Machine-learning estimates, not calculations

1. wurtzite ZnO, Cu_Zn-O_i pair: ML-estimated HSE06 binding energy, neutral complex from neutral partners 0.38 eV
2. bromellite (beryllium oxide), pair made of Mg at the Be position and vanadium at an interstitial site: estimated HSE06 E$_b$ (Mg$_{\mathrm{Be}}^{×}$ + vanadium$_{\mathrm{i}}^{•••}$ -> (Mg$_{\mathrm{Be}}$-vanadium$_{\mathrm{i}}$)$^{•••}$, isolated defects minus complex) 0.07 eV
3. zinc-blende BAs, Ca interstitial in the +2 charge state: estimated r2SCAN migration barrier 1.82 eV
4. wurtzite GaN (space group P63mc), Be_Ga-Si_N pair: ML-estimated HSE06 fixed-charge binding energy for Be_Ga(-1) + Si_N(+3) → Be_Ga–Si_N(+2) 3.05 eV
5. theta-Al2O3, C at a site normally held by Al adjacent to F at a site normally held by O: ML-predicted HSE06 neutral complex dissociation energy 3.32 eV
6. molybdenite (MoS2) (space group P63/mmc), Ca_Mo-Ta_Mo pair: surrogate HSE06 binding energy (Fermi level at the valence band's top) 0.46 eV
7. zinc-blende GaP (space group F-43m), complex of an I_P substitution and a missing phosphorus atom: estimated HSE06 E_B (neutral) 1.84 eV
8. 3C-SiC (space group F-43m), Ge replacing a Si atom next to an extra, interstitial Be atom: ML-predicted HSE06 (remark: shallow levels aren't counted) +2/0 ionization level above the VBM 2.14 eV
9. β-Ga2O3, nearest-neighbor pair of an yttrium atom occupying a gallium site and substitutional boron on the gallium sublattice: ML-predicted HSE06 binding energy with the Fermi level at mid-gap 0.37 eV
10. alpha-quartz SiO2 (space group P3221), complex of Te substituting for O and a vacancy on the Si site: surrogate HSE06 (remark: shallow levels aren't counted) (-1/-2) level measured from the valence band maximum 5.66 eV
11. zinc-blende InP, Fe_In-Li_In pair: ML-HSE06 (remark: shallow levels aren't counted) (+1/0) level measured from the valence band maximum 0.01 eV
12. bixbyite Y2O3, nearest-neighbor pair of a Mn interstitial and a F_i interstitial: surrogate HSE06 binding energy of the pair in charge state 0 0.56 eV
13. hafnon, HfSiO4, +1 state of B(i): ML-r2SCAN migration energy 1.15 eV
14. cubic Sc2O3, Hf on Sc's site next to O on Sc's site: estimated HSE06 (remark: shallow levels aren't counted) transition level for +2/+1 relative to the VBM 2.45 eV
15. InGaZnO4 (space group P2/m), La on Ga's site next to a vacancy of Ga, an ordered alloy: estimated HSE06 (remark: shallow levels aren't counted) -2/-3 ionization level above the VBM 1.89 eV
16. monoclinic HfO2, complex formed by a Si atom occupying a Hf lattice site and vanadium in an interstitial position: ML-estimated HSE (remark: shallow levels aren't counted) (3−/2−) charge transition level above the VBM 5.47 eV
17. zinc-blende CdTe, 1NN complex of a single Cd atom replacing Te with the F interstitial: ML-predicted HSE06 (remark: shallow levels aren't counted) energy of the +1/-1 transition below the conduction band bottom 0.13 eV
18. monoclinic ZrO2, N in interstitial configuration in the +5 charge state: ML-estimated HSE06 activation energy for migration 1.66 eV
19. Y3Al5O12, substitutional Cl on the O sublattice diffusing with a O vacancy, q = +1, garnet: ML-estimated HSE06 migration barrier 3.74 eV
20. zinc-blende GaSb, 1NN complex of the Ba-on-Ga substitution with one P atom in place of a host Sb atom: ML-HSE06 equilibrium binding energy at the valence band's top 0.55 eV
21. h-BN (space group P63/mmc), As on N's site next to B on N's site: ML-HSE06 (remark: shallow levels aren't counted) energy of the -1/-2 transition above the valence band top 4.63 eV
22. zinc-blende GaAs, Si replacing an As atom next to interstitial Cl: estimated HSE06 binding energy at E_F = the conduction band's bottom -0.06 eV
23. Si2N2O (space group Cmc21), interstitially diffusing Ti in the +4 charge state, orthorhombic: ML-estimated r2SCAN rate-limiting migration barrier 1.21 eV
24. diamond cubic Si (space group Fd-3m), Sn on Si's site next to interstitial vanadium (V, which isn't a vacancy): surrogate HSE06 (remark: shallow levels aren't counted) donor level (+/0) above Ev 1.02 eV